Surrogate-model predictions

formula & functional & remark & work of separation [J/m²] \\
\hline
Im-3m Na(100) on Fm-3m Na2Se(111) & ML-r²SCAN+rVV10 & this method failed a lab check: work of separation & 0.27 \\
hexagonal BN(0001)/orthorhombic InS(010) interface & ML-r²SCAN+rVV10 & - & 0.23 \\